Surrogate-model predictions

surrogate HSE06 gives Mo on In's site next to interstitial C in zinc-blende InP (F-43m) a pairing energy (positive = bound) for (Mo_In–C_i) (q = +1) formed from Mo_In (q = +1) + C_i (q = 0) of 1.11 eV.